crystal  symmetry  functional  result
Sr4MgN4  P-1  ML-DFT-r2SCAN  effective mass of a hole (m*h) 2.27 m₀
MgIn2S4 (magnesium thioindate)  C2/m  ML-r2SCAN+rVV10  effective mass of a hole (m*h) 1.23 m₀
C6H2K2N2O4  Pnma  ML-r2SCAN+rVV10  effective mass of a hole (m*h) 9.6 m₀
Si13H11BrF3NS2  P-1  ML-r2SCAN+rVV10  effective mass of a hole (m*h) 2.86 m₀
MgLu2GeO6  R3  ML-DFT-r2SCAN  effective mass of a hole (m*h) 4.1 m₀
Rb2YScTe4  P2/m  ML-r2SCAN+rVV10  effective mass of a hole (m*h) 0.49 m₀
DyZnNi3SbO8  P2_1  ML-r2SCAN+U  effective mass of a hole (m*h) 6.0 m₀
Zr2CsO(P2O7)  P2_1/c  ML-r2SCAN+U  effective mass of a hole (m*h) 8.8 m₀
Gd2HfS5  Pmn21  ML-HSE06 with spin-orbit coupling where it matters, averaged at 300 K, over all directions  ⟨mh*⟩ (HSE06) 0.64 m₀
Li2ScPuSe4  P2/m  ML-DFT-r2SCAN  effective mass of a hole (m*h) 1.13 m₀
CaAlIO6  P4222  ML-DFT-r2SCAN  effective mass of a hole (m*h) 9.3 m₀
Mo2SiS6  Aem2  ML-r2SCAN+rVV10  effective mass of a hole (m*h) 1.21 m₀
CsNaPuCl6  P-31c  ML-r2SCAN+rVV10  effective mass of a hole (m*h) 18.5 m₀
In20Se5Br3Cl13  P-1  ML-r2SCAN+rVV10  effective mass of a hole (m*h) 0.91 m₀
PbHfF6  Cmme  ML-DFT-r2SCAN  effective mass of a hole (m*h) 1.83 m₀
NaPtAtO6  P312  ML-DFT-r2SCAN  effective mass of a hole (m*h) 4.3 m₀